Approximate values from a learned model (not first-principles results)

* CoZr3Se6 (R-3): ML-DFT-r2SCAN plasma frequency 2.09 eV
* amorphous Si87Ta7La6 oxynitride with 15% N: ML-DFT-HSE06 (remark: a learned potential made the glass) predicted gap with tail states 4.26 eV